Machine-learning estimates, not calculations

With ML-HSE06 hybrid DFT, we obtain for the Ca-Ti pair (Ca(C)–Ti(C)) in 4H-SiC a binding energy (positive if they attract) (Fermi level at the conduction band's bottom) of 0.42 eV.
With surrogate HSE06 hybrid DFT, we obtain for the H-Na pair (H(i)–Na(i)) in orthorhombic HfO2 (space group Pca21) (remark: shallow levels aren't counted) a transition level above valence band (+2/0) of 3.8 eV.